crystal & space group & system & method & remark & result \\
\hline
amorphous Te50Si50 oxide & - & - & ML-r2SCAN & a learned potential made the glass & static dielectric constant 10 \\
As$_2$LiSb$_3$ & P$\bar{3}$m1, #164 & - & ML-r2SCAN+rVV10 & - & K$_0$ 40 GPa \\
NiO$_4$SrTi & P4/nmm, #129 & - & ML-r2SCAN+U & - & heat of formation -2.7 eV atom⁻¹ \\
BaLa2BeZnSe6 & P1, No. 1 & F atom occupying a Se lattice site (F_{Se}) & ML-r2SCAN with HSE06 band edges & further charges may be stable & donor level (0/+) above E$_v$ 2.2 eV \\
Cr3Mg5 & P4/mmm & (104) surface & ML-r2SCAN & - & work function Φ 3.9 eV \\
Cd$_2$MnTe$_3$ & P3m1, #156 & calculated at 300 K & ML-r2SCAN+rVV10 & - & isotopically pure lattice thermal conductivity 4 W/(m·K) \\
Ba$_2$O$_3$Zn & Pnma, #62 & O vacancy & ML-HSE06 & further charges may be stable & donor level (0/+) above E$_v$ 2.9 eV \\
CMnTa$_3$ & Cm, #8 & - & ML-r2SCAN & - & predicted E$_g$ 0.0 eV \\
Ga2AlSbO6 & C2/c & - & ML-r2SCAN+U & without LO-TO splitting & highest optical phonon frequency at Γ 854 cm^-1 \\
As$_3$NZr$_5$ & P6$_3$/mcm, #193 & - & ML-r2SCAN & - & Drude plasma energy ħΩ_p 2.7 eV \\
CeN$_4$Ti$_2$ & R$\bar{3}$m, #166 & - & ML-r2SCAN+rVV10 & - & heat of formation -1.7 eV atom⁻¹ \\
hexagonal WN(10$\bar{1}$0) on cubic Li$_2$S(110) & - & - & ML-r2SCAN+rVV10 with HSE06 band edges & this method failed a lab check & electron Schottky barrier 2.4 eV \\